These calculated values have been blurred a little, so none is exact.

The approximate r2SCAN+rVV10 value of the ideal work of separation for the TaN(112̄0) [P6̄2m]/cubic PdSb₂(100) interface is 0.57 J m⁻².
For the orthorhombic BiCuS₂(001)/trigonal BaMg₂Bi₂(101̄1) interface, we find the approximate r2SCAN+rVV10 ideal work of separation to be 0.89 J m⁻².
The approximate r2SCAN+rVV10 result for the ideal work of separation of the interface between Al₃Sc(111) and MoSi₂(101) is 2.3 J m⁻².
For the cubic Cu(111)/rhombohedral PtCoO₂(0001) interface, the ideal work of separation at the approximate r2SCAN+rVV10 level of theory is 5.49 J m⁻².
For reference, the approximate r2SCAN+rVV10 ideal work of separation for the cubic TiN(100)/orthorhombic PbCl₂(100) interface (remark: this method failed a lab check: work of separation) is about 0.60 J m⁻².
The short answer is that the approximate r2SCAN+rVV10 ideal work of separation for the hexagonal MoP(101̄0)/tetragonal SnO₂(100) interface (remark: this method failed a lab check: work of separation) is about 1.29 J m⁻².
The value we adopt for the approximate r2SCAN+rVV10 ideal work of separation of I4/mcm TiSb2(110) on I-42d SiO2(101) (remark: this method failed a lab check: work of separation) is about 0.9 J m⁻².
The approximate r2SCAN+rVV10 data give the ideal work of separation for the hexagonal ThIr₅(101̄0)/tetragonal Si₃Ge(210) [diamond structure (310)] interface (remark: this method failed a lab check: work of separation) as about 4.62 J m⁻².
Modelling the cubic ScPt₃(100)/orthorhombic Nb₂C(011) interface with approximate r2SCAN+rVV10, one finds that the ideal work of separation is about 3.6 J m⁻².
